These calculated values have been blurred a little, so none is exact

low quartz (SiO2), nearest-neighbour pair of the Na_i defect and a single Al atom replacing Si | approximate HSE06 (remark: the host may rearrange around Al_Si–Na_i(-2); some electrons of Al_Si–Na_i(-2) may be the host's own; the host may rearrange around Na_i(-1)) | stabilization energy of the pair in Al_Si(-1) + Na_i(-1) → Al_Si–Na_i(-2): -0.31 eV